Estimated by a model fitted to DFT

| Compound | Method | Remark | Result |
|---|---|---|---|
| BaH₂(001) on top of Gd₃BiO₃(001) | ML-r²SCAN+rVV10 | - | separation work 1.51 J/m² |
| In(101) on top of Nb₅Ge₃(101) | ML-r²SCAN+rVV10 | - | separation work 2.36 J/m² |
| LaZn₅(0001) on top of Ba₂PCl(0001) | ML-r²SCAN+rVV10 | this method failed a lab check: work of separation | separation work 0.49 J/m² |
| SrRuO₃(100) on top of LiGa(110) | ML-r²SCAN+rVV10 | - | separation work 1.96 J/m² |
| Bi₂O₂Se(101) on top of TiO₂(110) [P4₂/mnm] | ML-r²SCAN+rVV10 | - | separation work 0.46 J/m² |
| LaOCl(001) on top of CaZrO₃(010) | ML-r²SCAN+rVV10 | - | separation work 0.67 J/m² |
| Rh(111) on an IrSi(011) (MnP type) substrate | ML-r²SCAN+rVV10 | this method has passed no lab check, and failed one on pairs that react | ideal work of separation (W_sep) 3.97 J/m² |
| PtSi(101) on top of CuAu(110) | ML-r²SCAN+rVV10 | - | separation work 2.77 J/m² |
| Nb₃Si₂(100) on top of Cu(110) | ML-r²SCAN+rVV10 | - | separation work 3.77 J/m² |
| As₂Se₃(010) on top of LuNiSb(110) | ML-r²SCAN+rVV10 | - | separation work 1.27 J/m² |
| Pd(001) on WSi2(001) (molybdenum disilicide structure) | ML-r²SCAN+rVV10 | this method has passed no lab check, and failed one on pairs that react | ideal work of separation (W_sep) 4.84 J/m² |
| CdAs₂(100) on top of Ag₃PSe₄(010) | ML-r²SCAN+rVV10 | - | separation work 0.58 J/m² |
| La(111) on a B-terminated NbB₂(0001) (aluminium diboride type) substrate | ML-r²SCAN+rVV10 | this method has passed no lab check, and failed one on pairs that react | ideal work of separation (W_sep) 4.02 J/m² |
| P63/m Nb3Te4(10-10) on Fm-3m ScAs(100) | ML-r²SCAN+rVV10 | - | separation work 0.96 J/m² |
| RuGa₂(001) on top of Sr₄As₂O(101) | ML-r²SCAN+rVV10 | - | separation work 1.45 J/m² |
| CrSBr(001) on top of BaHI(001) | ML-r²SCAN+rVV10 | - | separation work 0.22 J/m² |
| TaRu(101) on top of hexagonal Co(101̄1) | ML-r²SCAN+rVV10 | - | separation work 4.91 J/m² |
| 4H SiC(0001)A on top of KCl(100) | ML-r²SCAN+rVV10 | - | separation work 0.31 J/m² |
| LaSeF(101̄0) on top of CaMg₂N₂(0001) | ML-r²SCAN+rVV10 | - | separation work 0.45 J/m² |
| Tl(0001) on Li3PO4(110) (lithiophosphate structure) | ML-r²SCAN+rVV10 | this method failed a lab check: a work of adhesion's change between two substrates | ideal work of separation (W_sep) 0.34 J/m² |
| NbSe₂(0001) on top of InVO₄(010) | ML-r²SCAN+rVV10 | this method failed a lab check: work of separation | separation work 0.32 J/m² |
| SnO₂(110) on top of SiGe(110) | ML-r²SCAN+rVV10 | - | separation work 2.21 J/m² |
| Fm-3m Rh2P(111) on I4/mmm In(110) | ML-r²SCAN+rVV10 | - | separation work 2.15 J/m² |
| TbMg(100) on top of MgTe(112̄0) | ML-r²SCAN+rVV10 | this method failed a lab check: work of separation | separation work 1.44 J/m² |
| Fm-3m Rh(100) on R-3m RbErS2(10-11) | ML-r²SCAN+rVV10 | this method failed a lab check: work of separation | separation work 1.48 J/m² |
| SrNb₄O₆(001) on top of YB₆(111) | ML-r²SCAN+rVV10 | - | separation work 1.02 J/m² |
| Imma BaAg2(011) on Fm-3m SrO(100) | ML-r²SCAN+rVV10 | this method failed a lab check: work of separation | separation work 0.53 J/m² |
| TaMoN(001) on top of CuAl(001) | ML-r²SCAN+rVV10 | - | separation work 1.74 J/m² |
| La(001) on an Y₂SiO₅(001) (X2 oxyorthosilicate type) substrate | ML-r²SCAN+rVV10 | this method failed a lab check: a work of adhesion's change between two substrates | ideal work of separation (W_sep) 1.38 J/m² |
| C2/c Cu6Sn5(100) on Pnma TiSi(001) | ML-r²SCAN+rVV10 | - | separation work 2.09 J/m² |
| P63/mmc Ru(10-11) on R-3m RbHoSe2(10-14) | ML-r²SCAN+rVV10 | this method failed a lab check: work of separation | separation work 1.56 J/m² |
| Sb(0001) on an Y₂SiO₅(001) (X2 oxyorthosilicate type) substrate | ML-r²SCAN+rVV10 | this method failed a lab check: a work of adhesion's change between two substrates | ideal work of separation (W_sep) 0.39 J/m² |